crystal  space group  system  method  remark  result
Mg4Se3S  Pmn21  F on Se's site, in the growth that favours it most  ML-r²SCAN+rVV10 with HSE06 band edges  further charges may be stable  formation energy with Fermi level in mid gap 0.87 eV
Ag₂MgSiTe₄  I-42m, #121  lithium on the magnesium site (Li(Mg)), in the growth that favours it most  ML-r²SCAN+rVV10 with HSE06 band edges  further charges may be stable  formation energy with Fermi level in mid gap -0.14 eV
Ba₄OBr₆  P6₃mc, #186  sodium at an interstitial site (Naᵢ)  an ML model of the study of a defect (r²SCAN, against HSE06's band edges)  further charges may be stable  defect's formation energy in mid-gap, under the growth that favours it -0.51 eV
potassium copper telluride KCuTe  Pnma, #62  copper self-interstitial (Cuᵢ), in the growth that favours it most  ML-r²SCAN+rVV10 with HSE06 band edges  further charges may be stable  formation energy with Fermi level in mid gap 1.44 eV
AuSi₃P₂  P1, #1  oxygen on the phosphorus site (O(P)), in the growth that favours it most  ML-r²SCAN with HSE06 band edges  further charges may be stable  formation energy with Fermi level in mid gap 2.26 eV
ordered Sr₀.₇₅Ca₀.₂₅O  Pm-3m, #221  carbon at an interstitial site (Cᵢ)  an ML model of the study of a defect (r²SCAN, against HSE06's band edges)  further charges may be stable  defect's formation energy in mid-gap, under the growth that favours it 4.45 eV
barium magnesium oxide BaMgO₂  P3₁21, #152  nickel at an interstitial site (Niᵢ)  an ML model of the study of a defect (r²SCAN, against HSE06's band edges)  further charges may be stable  defect's formation energy in mid-gap, under the growth that favours it 2.19 eV
ordered AgAlTe₀.₅Se₁.₅  C2, #5  vanadium on the aluminum site, in the growth that favours it most  ML-r²SCAN+rVV10 with HSE06 band edges  further charges may be stable  formation energy with Fermi level in mid gap 0.74 eV
CuHg3Be3AlTe8  P-4  interstitial Li  an ML model of the study of a defect (r²SCAN+rVV10, against HSE06's band edges)  further charges may be stable  defect's formation energy in mid-gap, under the growth that favours it 1.00 eV
Be2SnSiAs4  I-4  Mo on Si's site, in the growth that favours it most  ML-r²SCAN with HSE06 band edges  further charges may be stable  formation energy with Fermi level in mid gap 2.08 eV
ordered In₀.₇₅Al₀.₂₅P  P-43m, #215  gold on the indium site (Au(In))  an ML model of the study of a defect (r²SCAN, against HSE06's band edges)  further charges may be stable  defect's formation energy in mid-gap, under the growth that favours it 1.73 eV
Ca2SnO4  Pbam  Cl on O's site, in the growth that favours it most  ML-r²SCAN with HSE06 band edges  further charges may be stable  formation energy with Fermi level in mid gap 1.09 eV
aluminum tin selenide Al₄SnSe₇  Pc, #7  aluminum on the tin site (Al(Sn)), in the growth that favours it most  ML-r²SCAN+rVV10 with HSE06 band edges  further charges may be stable  formation energy with Fermi level in mid gap 1.40 eV
Cu2BeSnS4  Pmn21  Fe on Sn's site, in the growth that favours it most  ML-r²SCAN with HSE06 band edges  further charges may be stable  formation energy with Fermi level in mid gap 0.51 eV
Al3InBi2Se9  C2/c  Si on Al's site, in the growth that favours it most  ML-r²SCAN+rVV10 with HSE06 band edges  further charges may be stable  formation energy with Fermi level in mid gap 0.21 eV
KSbTe₂  C2/c, #15  hydrogen at an interstitial site (Hᵢ)  an ML model of the study of a defect (r²SCAN+rVV10, against HSE06's band edges)  further charges may be stable  defect's formation energy in mid-gap, under the growth that favours it 1.46 eV